Approximate values from a learned model for materials that may not exist (not first-principles results):

monoclinic Fe2BiP3O12 [C2/m], neutral Vac_O center, O-rich conditions
functional: ML-r2SCAN+U
defect formation energy: 3.9 eV

melt-quenched amorphous Ta17.3Si10.2Sr4.5O68.1
functional: an ML model of a learned potential
density: 5.3 g/cm³

rhombohedral Y4CuTe2Ga [R-3m]
functional: ML-DFT (r2SCAN)
plasma frequency: 2.5 eV

Ba3Sr3Y [R3m]
functional: ML-DFT (r2SCAN)
bulk modulus: 11 GPa

YAs3S6 [P63/mcm], (11-22) surface, from the bulk band edges
functional: ML-hybrid DFT (HSE06)
ionization potential: 5.8 eV

amorphous Si68Sr32 oxide
functional: ML-r2SCAN+rVV10
remark: a learned potential made the glass
formation energy: -3.1 eV/atom

Sc4GaSnC2 [P-6m2]
functional: ML-DFT (r2SCAN)
bulk modulus: 99 GPa

gallium nitride (000-1) with a Pt3In overlayer
functional: ML-r2SCAN with HSE06 band edges
remark: this method failed a lab check
electron barrier: 1.9 eV

monoclinic PbReO4F [C2/m]
functional: ML-r2SCAN+rVV10
energy of formation: -1.9 eV per atom

β-In0.25Al0.75GaO3–β-Ga1.25Al0.75O3 heterointerface, pseudomorphic on β-Al0.5Ga1.5O3(−201)
functional: an ML model of a dielectric-dependent hybrid + SOC
remark: this method failed a lab check
electron barrier from the first layer into the second: 0.1 eV

V2BeC2 [P63/mmc]
functional: ML-DFT (r2SCAN)
resistivity at 300 K: 20 μΩ cm

monoclinic H4BiCuO6 [C2]
functional: ML-DFT (r2SCAN)
hole mass: 6 m_e

In0.125Al0.6875Ga0.1875N–In0.125Al0.375Ga0.5N heterointerface, pseudomorphic on GaN(10−10)
functional: ML-HSE06 + SOC
remark: this method failed a lab check
hole barrier from the first layer into the second: -0.2 eV

cubic magnesium metal (Mg) [Pm-3n], (1 1 1) surface
functional: ML-DFT (r2SCAN)
work function: 3.7 eV

tantalum(V) nitride (110) with a potassium (110) overlayer
functional: ML-r2SCAN+rVV10
remark: this method failed a lab check
work of separation: 0.8 J/m²

Mo3Ga on silica
functional: ML-DFT (r2SCAN)
remark: a learned potential made the glass; this method failed a lab check
effective work function: 4.2 eV

potassium chloride (110) with a cobalt aluminide (110) overlayer
functional: ML-r2SCAN+rVV10 with HSE06 band edges
electron barrier: 2.6 eV

LuTiN2 [P4/nmm]
functional: ML-r2SCAN+rVV10
estimated band gap: 0.0 eV

PdSeS bilayer
functional: ML-r2SCAN+rVV10
remark: this method failed a lab check
work of separation: 0.41 J/m²

Cd(0001) on Ta2C(01−11) (anti-CdI2 structure)
functional: ML-r2SCAN+rVV10
remark: this method failed a lab check
work of separation: 2.0 J/m²

BaMg2Sb2 (0001) (P-3m1)/lanthanum nitride (100) (Fm-3m) junction
functional: ML-r2SCAN+rVV10 with HSE06 band edges
valence offset (film less substrate): 0.6 eV

chromium tetraboride (001) (Pnnm)/SrGd2O4 (001) (Pnma) junction
functional: ML-r2SCAN+rVV10
remark: this method failed a lab check
work of separation: 1.8 J/m²

hafnium digermanide (010) (Cmcm)/potassium lutetium sulfide (10-11) (R-3m) stack
functional: ML-r2SCAN+rVV10 with HSE06 band edges
remark: this method failed a lab check
electron barrier: 0.8 eV

tetragonal Ga2Sn4TeO6 [P4/mmm]
functional: ML-DFT (r2SCAN)
shear modulus: 34 GPa

SnSeS [P-3m1], Br on Se's site
functional: ML-DD-RSH-CAM
remark: further charges may be stable
transition level above valence band (+1/0): 1.8 eV

melt-quenched amorphous Si15.3Al8.6Sr7.9Ti5.6O62.6
functional: ML-DFT (r2SCAN)
remark: a learned potential made the glass
formation energy: -3.1 eV/atom

tetragonal Co2CrGa intermetallic [P4/mmm], (1 1 3) surface
functional: ML-DFT (r2SCAN)
surface energy: 2.3 J/m²

triclinic S26F32N2 [P-1]
functional: ML-r2SCAN+rVV10
mean electron mass: 14 electron masses

Ta on c-BN(001)
functional: ML-DFT (r2SCAN)
interface energy: 3.1 J/m²

V2TeO6 [Pca21]
functional: ML-DFT (r2SCAN)
electronic permittivity: 6.3

orthorhombic zinc strontium sulfide (ZnSrS2) [Pna21], Tb_Sr center, under the most favorable growth conditions for the defect
functional: ML-r2SCAN with HSE06 band edges
remark: further charges may be stable
formation energy with Fermi level in mid gap: 0.1 eV

orthorhombic copper mercury indium sulfide (CuHg2InS4) [Pmn21], N_S center
functional: ML-hybrid DFT (HSE06)
remark: further charges may be stable
transition level above valence band (0/-1): 0.2 eV